Calculated results with some random noise added

Within approximate HSE06, a complex of carbon at an oxygen site and silicon substituting for zirconium in baddeleyite (ZrO2) is found to have a binding energy (positive if they attract) (C_O(-2) + Si_Zr(0) → C_O–Si_Zr(-2)) of 1.21 eV. Within approximate HSE06, a Sc atom occupying a Hf site beside La in place of one Zr atom in Hf0.5Zr0.5O2 in hafnia's polar orthorhombic form, with Hf and Zr in alternate (001) planes (remark: the host may rearrange around La_Zr–Sc_Hf(+1); the host may rearrange around La_Zr(+1)) is found to have a binding energy of the complex formed via La_Zr(+1) + Sc_Hf(0) → La_Zr–Sc_Hf(+1) of 0.97 eV. P occupying one C site directly beside a single C vacancy in 4H-SiC was studied in approximate HSE06, where its complex binding energy with E_F at the valence band's top equals -0.19 eV. Within approximate HSE06, As on N's site next to Fe on Ga's site in hexagonal GaN is found to have a binding energy of the complex formed via As_N(0) + Fe_Ga(0) → As_N–Fe_Ga(0) of 0.36 eV.